Surrogate-model predictions

Formula, Theory, Remark, Ideal work of separation [J m⁻²]
P4/nmm LaOF(101) on R-3m KTbS2(0001), estimated r2SCAN+rVV10, -, 0.34
ZrSi₂(001) on TiRe(111), estimated r2SCAN+rVV10, -, 4.3
Ta₂B(001) on SrSnO₃(010), estimated r2SCAN+rVV10, this method failed a lab check: work of separation, 4.12
Ta₂GaC(0001) on CaF₂(110), estimated r2SCAN+rVV10, this method failed a lab check: work of separation, 0.79
Al(001) on GeO2(0001) (quartz structure), estimated r2SCAN+rVV10, this method failed a lab check: a work of adhesion's change between two substrates, 0.27
YNi₂(110) on Ti₂GaN(0001), estimated r2SCAN+rVV10, -, 4.35
Hf₅Ge₃(0001) on BeTe(111)B, estimated r2SCAN+rVV10, this method failed a lab check: work of separation, 1.94
CaCO₃(101̄4) on GaF₃(0001), estimated r2SCAN+rVV10, -, 0.62
Fm-3m Ni(100) on Pm-3n Cr3Si(100), estimated r2SCAN+rVV10, -, 4.76
MgIn₂S₄(100) on t-ZrO₂(001), estimated r2SCAN+rVV10, -, 0.67
ErMg(110) on hexagonal GaN(112̄0), estimated r2SCAN+rVV10, this method failed a lab check: work of separation, 2.76
P-6m2 MoC(10-10) on P-6m2 NbN(10-12), estimated r2SCAN+rVV10, -, 4.94
Y₃Ge₄(001) on CaMoO₄(001), estimated r2SCAN+rVV10, this method failed a lab check: work of separation, 1.15
V₅Si₃(100) on LaBi(100), estimated r2SCAN+rVV10, -, 2.3
Fm-3m LaMg3(100) on Pbcn V2C(110), estimated r2SCAN+rVV10, -, 2.7
Pnma TiB(101) on Fm-3m ScSe(100), estimated r2SCAN+rVV10, -, 2.39
Cu(001) in contact with VB(101), estimated r2SCAN+rVV10, "this method has passed no lab check, and failed one on pairs that react", 3.45
Ag₂GeS₃(100) on SnSe(100) (Pnma), estimated r2SCAN+rVV10, -, 0.36
I4/mmm Sr4As2O(001) on P-3m1 CaZn2As2(0001), estimated r2SCAN+rVV10, -, 1.2
LaSF(001) on LaCuOS(102), estimated r2SCAN+rVV10, -, 1.01
Cmcm CrB(010) on P-6m2 MoP(10-10), estimated r2SCAN+rVV10, -, 4.29
TiTe₂(0001) on Zr₅Al₃C(101̄1), estimated r2SCAN+rVV10, -, 1.47
B₆As(0001) on AlGaN₂(010) [wurtzite (10-10)], estimated r2SCAN+rVV10, -, 3.69
InBr(010) on Si(111), estimated r2SCAN+rVV10, -, 1.09
Fm-3m NdTe(100) on Pm-3m Ti3InN(110), estimated r2SCAN+rVV10, -, 2.13
La(111) on LiTaO3(10−10) (lithium niobate structure), estimated r2SCAN+rVV10, this method failed a lab check: a work of adhesion's change between two substrates, 1.68
YGe(111) on Ti₅Se₄(110), estimated r2SCAN+rVV10, -, 1.1
Fm-3m Ag(111) on Pm-3m ScAl3(100), estimated r2SCAN+rVV10, -, 2.29
Pd(110) on Bi₂S₃(100), estimated r2SCAN+rVV10, this method failed a lab check: work of separation, 1.96
Im-3m Ta(100) on Pnma NiGe(101), estimated r2SCAN+rVV10, -, 4.4
Y(0001) in contact with LaOCl(001), estimated r2SCAN+rVV10, this method failed a lab check: a work of adhesion's change between two substrates, 0.76
NbRuSb(110) on NdAlO₃(101̄4), estimated r2SCAN+rVV10, -, 1.63